Estimated by a model fitted to DFT

ML-estimated DFT (r2SCAN) gives the vanadium–vacancy pair moving on the carbon sublattice in silicon carbide (SiC) in P6<sub>3</sub>mc (4H, +2 charge state) a migration barrier of 5.39 eV.
estimated HSE06 predicts that Fe hopping via vacancies in YOF in R-3m (rhombohedral, on Y's site, paired with a vacancy of Y, charge +2) has a migration barrier of 3.5 eV.